* amorphous Al–B–O (29.2 at.% Al, 10.8 at.% B and 60 at.% O): ML-r2SCAN+rVV10 (remark: a learned potential made the glass) ρ 2.88 g/cm3
* SrSe3O10 [P21/c]: ML-DFT (r2SCAN) average electron effective mass 0.74 m_e
* Mg₂ScRu [Pnma], (010) slab: ML-DFT (r2SCAN) surface energy γ 1.08 J m-2
* Li₂Zr₃Al₁₄Ga₃ [P6₃/mmc]: ML-DFT (r2SCAN) estimated band gap 0.00 eV
* KTa₀.₂₅Nb₀.₇₅O₃/KNbO₃ heterojunction on a (001) PbHfO₃ substrate: an ML model of a dielectric-dependent hybrid+SOC (remark: this method failed a lab check) valence band step from the second layer to the first layer 0.01 eV
* Ba₃Te₂S [P3̄m1]: ML-r2SCAN+rVV10 m_h 0.77 m_e
* C₁₄H₂₄LiP [P1̄], (010) slab, from the bulk band edges: ML-DFT (r2SCAN) E_vac − E_VBM 4.52 eV
* BaGe3Te4 [R-3m], (10-11) surface: ML-r2SCAN+rVV10 E_vac − E_VBM 4.49 eV
* 1L-PbI₂ supported on Nb(110): ML-r2SCAN+rVV10 unrelaxed work of adhesion 2.29 J m-2
* Pm-3m CsPbCl3(110) on Fdd2 Sr3P4(100), fit 3: ML-r2SCAN+rVV10 with HSE06 band edges valence band step from the substrate to the film -0.50 eV
* CaZnMn₂O₆ [Cm]: ML-r2SCAN+U compression modulus 134 GPa
* LuSc₃O₆ [I2₁2₁2₁]: ML-r2SCANh (remark: without LO-TO splitting) top zone-centre optical mode 671 cm^-1
* P63mc InN(10-10) on R-3m RbErS2(10-11), fit 2: ML-r2SCAN+rVV10 with HSE06 band edges (remark: 4f levels left out) valence band step from the substrate to the film 0.52 eV
* SmPdAs [P6₃/mmc], (101̄4) slab: ML-RPBE nitrogen adsorption energy calculated with the RPBE functional 0.06 eV
* amorphous Si–Al–La–O (17.2 at.% Si, 15.4 at.% Al, 4 at.% La and 63.4 at.% O): ML-hybrid DFT (HSE06) (remark: a learned potential made the glass) estimated band gap including tail states 5.59 eV
* La₈Mn₃Ga₁₇Ni₂Ir₂₄ [Cmm2]: ML-hybrid DFT (HSE06) estimated band gap 0.00 eV
* GaAlAs2 [P-4m2], Al migration by the interstitial mechanism, charge: 3, path: the easiest: ML-r2SCAN on a learned potential's paths migration barrier E_m 1.00 eV
* Li₆AlVFe₆O₁₆ [R3c], calculated at 300 K: ML-DFT (r2SCAN) κ_lat without phonon-isotope scattering 5.9 W/(m K)
* amorphous Al₂O₃ with a largely disordered Ta₃Hf metal gate: ML-DFT (r2SCAN) (remark: a learned potential made the glass) unrelaxed W_sep 3.85 J m-2
* Sr₃(PO₄)₂ [R3̄m]: ML-DFT (r2SCAN) m_h 3.3 m_e
* UPd₂Si₂ [I4/mmm], (001) slab: ML-RPBE CO adsorption energy (RPBE) -1.10 eV
* VH₂ deposited on AlN(0001): ML-r2SCAN with HSE06 band edges (remark: this method failed a lab check) Schottky barrier Φ_n 1.54 eV
* amorphous Al66Ca26W8 oxide: ML-r2SCAN+rVV10 (remark: a learned potential made the glass) Young's modulus E 101 GPa
* CaGe2Ag10 [Fmmm], neutral Ag vacancy, Ag-rich: ML-DFT (r2SCAN) E_form 0.47 eV
* ScZnPO [R-3m], interstitial H: an ML model of the study of a defect (r2SCAN, against HSE06's band edges) (remark: further charges may be stable) defect formation enthalpy at mid-gap E_F under the growth conditions most favourable to the defect 0.78 eV
* InGaAs (In fraction 0.1875)/In₀.₁₈₇₅Al₀.₅₆₂₅Ga₀.₂₅As heterojunction on a (001) InP substrate: ML-HSE06+SOC (remark: this method failed a lab check) valence band step from the second layer to the first layer 0.31 eV
* Sn₂GeSb₂ [R3̄m]: ML-r2SCAN+rVV10 estimated band gap 0.00 eV
* trigonal Ta₂C(0001) on hexagonal CdO(101̄0): ML-r2SCAN+rVV10 with HSE06 band edges (remark: this method failed a lab check) Schottky barrier Φ_n -0.81 eV
* Cu₃AuGe [Cmcm]: ML-DFT (r2SCAN) resistivity ρ at 300 K 12.3 μΩ cm
* P-3m1 CaMg2Sb2(0001) on R-3m LiRhO2(0001): ML-r2SCAN+rVV10 with HSE06 band edges valence band step from the substrate to the film 2.57 eV
* Ta₂NiIr₂Mo₄ [C2/m]: ML-DFT (r2SCAN) compression modulus 277 GPa
* C₁₀H₈ClCuN₂S [P1̄], Te incorporated on the Cl sublattice: ML-hybrid DFT (HSE06) (remark: further charges may be stable) (+1/0) level relative to the valence band maximum 0.34 eV